Estimates for ideal, clean interfaces

## Zn(10-10)/V3B2(110) interface
ML-estimated r2SCAN+rVV10 results
work of separation: 3.7 J/m²

## I4/mcm Ta2B(001) on P4/mmm NbIr(101)
ML-estimated r2SCAN+rVV10 results
work of separation: 5 J/m²

## Ca(001) on SiC(11−20) (4H structure)
ML-estimated r2SCAN+rVV10 results
remark: this method failed its lab check
work of separation: 2.3 J/m²

## TaC(100)/FeAl6(111) interface
ML-estimated r2SCAN+rVV10 results
work of separation: 1.9 J/m²